ML estimates.

SVSnC (space group P-3m1, no. 164) by ML-r2SCAN meta-GGA → mean sound speed 2.9 km/s
La4Pd7Bi6 (space group Im-3m, no. 229) by ML-r2SCAN meta-GGA → mean sound speed 1.9 km/s
Rb2NaInAs2 (space group Pna2_1, no. 33) by ML-r2SCAN+rVV10 → mean sound speed 2.0 km/s
Ca3Cu2O4F2 (space group I4/mmm, no. 139) by ML-r2SCAN meta-GGA → mean sound speed 4.1 km/s
Ba4Co2NiC5 (space group C2/m) by ML-r2SCAN meta-GGA → mean sound speed 2.3 km/s
W2Ca3 (space group C2/m, no. 12) by ML-r2SCAN meta-GGA → mean sound speed 2.3 km/s
Sc3Fe2Zr3 (space group Immm) by ML-r2SCAN meta-GGA → mean sound speed 2.7 km/s
ZrAc8Rh4 (space group C2/m, no. 12) by ML-r2SCAN meta-GGA → mean sound speed 1.5 km/s